Machine-learning estimates, not calculations

Compound  Space group  Case  Method  Result
2H-aluminum nitride  -  pair made of a La substitutional on Al and a Co interstitial defect  ML-HSE06 hybrid DFT  binding energy (positive if they attract) (La_Al(0) + Co_i(-1) → La_Al–Co_i(-1)) 0.61 eV
IGZO  P2/m  pair made of a Ge substitutional on Ga and a Ta substitutional on Ga, modeled as an ordered alloy  ML-estimated HSE06 hybrid DFT  binding energy (positive if they attract) (Ge_Ga(+1) + Ta_Ga(+2) → Ge_Ga–Ta_Ga(+3)) -0.57 eV
zinc blende gallium arsenide  F-43m  pair made of a Cl substitutional on As and a Lu substitutional on Ga  estimated HSE06 hybrid DFT  binding energy (positive if they attract) (Cl_As(+2) + Lu_Ga(0) → Cl_As–Lu_Ga(+2)) 0.41 eV
hexagonal lanthanum oxide  P-3m1  pair made of a N substitutional on O and a Ti substitutional on La  surrogate HSE06 hybrid DFT  binding energy (positive if they attract) (N_O(+4) + Ti_La(+1) → N_O–Ti_La(+5)) 0.72 eV
tetragonal rutile tin dioxide  -  pair made of a Mg substitutional on Sn and a Na interstitial defect  surrogate HSE06 hybrid DFT  binding energy (positive if they attract) (Fermi level at mid-gap) 1.34 eV
HZO  Pc  pair made of a Ta substitutional on Hf and a Ta substitutional on Hf, modeled as an ordered alloy  surrogate HSE06 hybrid DFT  binding energy (positive if they attract) (between neutral defects) 0.23 eV
diamond-cubic germanium  Fd-3m  pair made of substitutional B and a Cu interstitial defect  ML-estimated HSE06 hybrid DFT  binding energy (positive if they attract) (Fermi level at mid-gap) 0.39 eV
CuAu-type InGaAs2  -  pair made of a N substitutional on As and a Ta substitutional on In, modeled as an ordered alloy  estimated HSE06 hybrid DFT  binding energy (positive if they attract) (between neutral defects) 0.3 eV
beta-gallium oxide  C2/m  pair made of a Te substitutional on O and the O vacancy  ML-predicted HSE06 hybrid DFT  binding energy (positive if they attract) (between neutral defects) 0.64 eV
theta-alumina  -  pair made of a F substitutional on O and a Nb substitutional on Al  surrogate HSE06 hybrid DFT  binding energy (positive if they attract) (F_O(-1) + Nb_Al(-1) → F_O–Nb_Al(-2)) 1.25 eV
zinc blende SiGe  F-43m  pair made of a Mg substitutional on Ge and a Zn substitutional on Ge, modeled as an ordered alloy  ML-predicted HSE06 hybrid DFT  binding energy (positive if they attract) (Fermi level at mid-gap) -0.18 eV
rutile GeO2  P42/mnm  Ga on Ge's site next to interstitial Co  ML-predicted HSE06 hybrid DFT  binding energy (positive if they attract) (between neutral defects) 4.1 eV
bixbyite In2O3  Ia-3  Al on In's site next to Mo on In's site  ML-estimated HSE06 hybrid DFT  binding energy (positive if they attract) (Al_In(0) + Mo_In(+1) → Al_In–Mo_In(+1)) 0.01 eV
polar orthorhombic hafnium oxide  Pca21  pair made of a F substitutional on O and a Li substitutional on Hf  estimated HSE06 hybrid DFT  binding energy (positive if they attract) (F_O(+1) + Li_Hf(-1) → F_O–Li_Hf(0)) 0.96 eV
zinc blende cadmium telluride  F-43m  pair made of an In substitutional on Cd and a La substitutional on Cd  estimated HSE06 hybrid DFT  binding energy (positive if they attract) (Fermi level at the conduction band's bottom) -0.21 eV
cubic indium phosphide  F-43m  pair made of a Re substitutional on In and an Y substitutional on In  ML-estimated HSE06 hybrid DFT  binding energy (positive if they attract) (Fermi level at the conduction band's bottom) 0.09 eV
c-boron nitride  -  pair made of a W substitutional on B and a Zr substitutional on B  estimated HSE06 hybrid DFT  binding energy (positive if they attract) (Fermi level at mid-gap) -0.03 eV
hafnium silicate  I41/amd  pair made of a C substitutional on Hf and a Nb substitutional on Hf  surrogate HSE06 hybrid DFT  binding energy (positive if they attract) (C_Hf(0) + Nb_Hf(0) → C_Hf–Nb_Hf(0)) 0.42 eV
α-quartz silica  P3221  pair made of a B substitutional on Si and a Li substitutional on Si  estimated HSE06 hybrid DFT  binding energy (positive if they attract) (B_Si(-1) + Li_Si(-2) → B_Si–Li_Si(-3)) -0.74 eV
α-tin monoxide  -  pair made of a Si substitutional on Sn and an Y substitutional on Sn  ML-estimated HSE06 hybrid DFT  binding energy (positive if they attract) (Si_Sn(0) + Y_Sn(+1) → Si_Sn–Y_Sn(+1)) 0.18 eV
diamond cubic silicon  -  pair made of substitutional Ag and substitutional Ga  surrogate HSE06 hybrid DFT  binding energy (positive if they attract) (Ag_Si(+1) + Ga_Si(-1) + h⁺ → Ag_Si–Ga_Si(+1)) 1.28 eV
zinc blende aluminum arsenide  -  pair made of a N substitutional on As and the Al vacancy  ML-predicted HSE06 hybrid DFT  binding energy (positive if they attract) (N_As(0) + v_Al(0) → N_As–v_Al(0)) 0.16 eV
wurtzite gallium nitride  -  pair made of a Sn substitutional on Ga and a Cu interstitial defect  surrogate HSE06 hybrid DFT  binding energy (positive if they attract) (Sn_Ga(+1) + Cu_i(-1) → Sn_Ga–Cu_i(0)) 0.83 eV
zinc blende ZnS  F-43m  pair made of a F substitutional on S and a Cu interstitial defect  ML-predicted HSE06 hybrid DFT  binding energy (positive if they attract) (Fermi level at the valence band's top) -0.53 eV
diamond (carbon)  -  pair made of substitutional Bi and substitutional vanadium  ML-predicted HSE06 hybrid DFT  binding energy (positive if they attract) (Bi_C(-1) + vanadium_C(-1) → Bi_C–vanadium_C(-2)) 1.07 eV
beta-Si3N4  P63/m  As on Si's site next to Ti on Si's site  surrogate HSE06 hybrid DFT  binding energy (positive if they attract) (between neutral defects) 1.27 eV
2H-WSe2  P63/mmc  As on W's site next to interstitial N  surrogate HSE06 hybrid DFT  binding energy (positive if they attract) (As_W(-1) + N_i(+1) → As_W–N_i(0)) 0.94 eV
4H-silicon carbide  P63mc  pair made of an Au substitutional on Si and a Se substitutional on Si  ML-HSE06 hybrid DFT  binding energy (positive if they attract) (Au_Si(-2) + Se_Si(0) → Au_Si–Se_Si(-2)) 1.21 eV
B4 zinc oxide  -  pair made of an As substitutional on Zn and a Te substitutional on O  ML-HSE06 hybrid DFT  binding energy (positive if they attract) (between neutral defects) 0.53 eV
2H-tungsten disulfide  -  pair made of a Ge substitutional on W and a Ta substitutional on W  surrogate HSE06 hybrid DFT  binding energy (positive if they attract) (Ge_W(-2) + Ta_W(-1) → Ge_W–Ta_W(-3)) -1.04 eV
2H-molybdenum disulfide  -  pair made of an O substitutional on S and a C interstitial defect  ML-predicted HSE06 hybrid DFT  binding energy (positive if they attract) (O_S(0) + C_i(0) → O_S–C_i(0)) 0.81 eV
cubic yttrium oxide  -  pair made of a Na substitutional on Y and an O interstitial  surrogate HSE06 hybrid DFT  binding energy (positive if they attract) (Na_Y(-2) + O_i(-2) → Na_Y–O_i(-4)) -1.1 eV